Panel (b): Fe2LaPN, room-temperature ML-estimated resistivity 131 μΩ·cm. IIRC the ML-estimated electrical resistivity of intermetallic YbEu2 is around 37.2 μΩ cm.